{"formula": "ML α-In₂Se₃ (octahedral In down) contacted by Ti(0001)", "xc": "ML-r2SCAN+rVV10", "unrelaxed separation energy per unit area [J m⁻²]": 6.54}
{"formula": "Ag(111) on Ca-ended CaZrO3(010) (orthorhombic perovskite structure)", "xc": "ML-r2SCAN+rVV10 with HSE06 band edges", "Schottky barrier Φn [eV]": 2.54}
{"formula": "Pbca PdSe2(001) on P42/mnm MnF2(100)", "xc": "ML-r2SCAN+rVV10 with HSE06 band edges", "valence-band offset (PdSe₂ minus MnF₂) [eV]": 2.00}
{"formula": "HfSn/SiGe(001)", "xc": "ML-r2SCAN with HSE06 band edges", "remark": "this method failed a lab check", "Schottky barrier Φn [eV]": 0.53}
{"formula": "Al₀.₉Si₀.₁N₁.₀₃/4H-SiC", "xc": "ML-r2SCAN with hybrid band edges", "remark": "a learned potential made the glass; this method failed a lab check", "conduction-band offset (Al₀.₉Si₀.₁N₁.₀₃ minus 4H-SiC) [eV]": 0.45}
{"formula": "amorphous yttrium niobium oxide (Y₀.₈₈Nb₀.₁₂O₁.₆₂)", "xc": "ML-r2SCAN+rVV10", "remark": "a learned potential made the glass", "mass per unit volume [g/cm^3]": 5.15}
{"formula": "Al0.0625Ga0.9375As/GaAs on AlP(001)", "xc": "ML-HSE06 + spin-orbit coupling", "remark": "this method failed a lab check", "conduction-band offset (GaAs minus Al₀.₀₆₂₅Ga₀.₉₃₇₅As) [eV]": -0.02}
{"formula": "Ba6ScGa(BO3)6", "sg": "R-3", "case": "(10-10) surface", "xc": "ML-r2SCAN", "specific surface energy [J m⁻²]": 0.90}
{"formula": "OTbNi2Bi2", "sg": "P-3m1", "xc": "ML-r2SCAN", "remark": "4f levels left out", "predicted band gap [eV]": 0.00}
{"formula": "Zn₂H₂₃C₂₂S₄N₁₉", "sg": "Pc", "xc": "ML-r2SCAN", "static εr": 4.26}
{"formula": "PaFe₃B", "sg": "P6₃/mmc", "case": "(0001)-oriented surface", "xc": "ML-r2SCAN+rVV10", "specific surface energy [J m⁻²]": 2.62}
{"formula": "Th3PaC4", "sg": "Cm", "case": "(10-1) surface", "xc": "ML-PBEsol", "specific surface energy [J m⁻²]": 1.10}